Learned estimates of DFT results (not simulated directly):

[ML-r²SCAN with HSE06 band edges] TaPt3/AlGaAs2 (001) (remark: this method failed a lab check): n-type Schottky barrier height = 0.92 eV
[ML-r²SCAN with HSE06 band edges] YGa6/4H-SiC (0001) (remark: this method failed a lab check): n-type Schottky barrier height = 1.16 eV
[ML-r²SCAN with HSE06 band edges] Ta5B6 on CdS(0001) (remark: this method failed a lab check): n-type Schottky barrier height = -0.07 eV
[ML-r²SCAN with HSE06 band edges] Hf3Rh5/β-Ga2O3 (100) (remark: this method failed a lab check): n-type Schottky barrier height = 0.27 eV
[ML-r²SCAN with HSE06 band edges] Nb3Ir on β-Ga2O3(010) (remark: this method failed a lab check): n-type Schottky barrier height = 0.27 eV
[ML-r²SCAN with HSE06 band edges] AuCu3/GaP (110) (remark: this method failed a lab check): n-type Schottky barrier height = 1.35 eV
[ML-r²SCAN with HSE06 band edges] YIn3/diamond (110) (remark: this method failed a lab check): n-type Schottky barrier height = 4.14 eV
[ML-r²SCAN with HSE06 band edges] ScP/diamond (110) (remark: this method failed a lab check): n-type Schottky barrier height = 4.18 eV
[ML-r²SCAN with HSE06 band edges] Lu5Si3/InGaAs2 (001) (remark: this method failed a lab check): n-type Schottky barrier height = -0.30 eV
[ML-r²SCAN with HSE06 band edges] YSb/Si (001), with S segregation (remark: this method failed a lab check): n-type Schottky barrier height = 0.35 eV
[ML-r²SCAN with HSE06 band edges] AuPb2/InAlAs2 (110) (remark: this method failed a lab check): n-type Schottky barrier height = 0.73 eV
[ML-r²SCAN with HSE06 band edges] Mo3Si/SiGe (001) (remark: this method failed a lab check): n-type Schottky barrier height = 0.67 eV
[ML-r²SCAN with HSE06 band edges] VPt/Si (001), with In segregation (remark: this method failed a lab check): n-type Schottky barrier height = 0.63 eV
[ML-r²SCAN with HSE06 band edges] V3Pd/Si (110) (remark: this method failed a lab check): n-type Schottky barrier height = 0.47 eV
[ML-r²SCAN with HSE06 band edges] ZrMo2/diamond (110) (remark: this method failed a lab check): n-type Schottky barrier height = 4.27 eV
[ML-r²SCAN with HSE06 band edges] V2C/AlAs (001) (remark: this method failed a lab check): n-type Schottky barrier height = 0.82 eV
[ML-r²SCAN with HSE06 band edges] VPd3/3C-SiC (110) (remark: this method failed a lab check): n-type Schottky barrier height = 0.63 eV
[ML-r²SCAN with HSE06 band edges] HfRh3/CdS (0001) (remark: this method failed a lab check): n-type Schottky barrier height = -0.11 eV
[ML-r²SCAN with HSE06 band edges] Ti2AlC/Si (111) (remark: this method failed a lab check): n-type Schottky barrier height = 0.32 eV
[ML-r²SCAN with HSE06 band edges] VRh/AlGaAs2 (001) (remark: this method failed a lab check): n-type Schottky barrier height = 0.90 eV
[ML-r²SCAN with HSE06 band edges] PtTe2/AlN (10-10) (remark: this method failed a lab check): n-type Schottky barrier height = 2.83 eV
[ML-r²SCAN with HSE06 band edges] Mo2N/O-terminated diamond (110) (remark: this method failed a lab check): n-type Schottky barrier height = 3.56 eV
[ML-r²SCAN with HSE06 band edges] Mg3La/AlGaSb2 (001) (remark: this method failed a lab check): n-type Schottky barrier height = 0.18 eV
[ML-r²SCAN with HSE06 band edges] Ta2Co/ZnO (10-10) (remark: this method failed a lab check): n-type Schottky barrier height = -0.27 eV